- Cd2CaO3 (space group C2): ML-HSEsol estimated band gap Eg 2.2 eV
- ZnAg3Ga4 (space group P4/mmm): ML-r²SCAN plasma energy 7.9 eV
- Sc3PSe3 (space group P21/m), (001) surface: ML-r²SCAN H adsorption energy (r2SCAN) 0.5 eV
- (010) Ag2Ir5Mg6 surface (space group C2/m): ML-RPBE RPBE-calculated hydrogen adsorption energy ΔE_H* -0.7 eV